Approximate values from a learned model for known or invented materials (not simulated directly):

According to ML-r2SCAN+rVV10, La₄NTeSe₂ (space group Cmcm, No. 63) has a lowest of the three principal unscreened plasma energies of 1.52 eV.
At the ML-r²SCAN level, La₂C₂Bi (space group C2/c, No. 15) shows a lowest of the three principal unscreened plasma energies of 1.68 eV.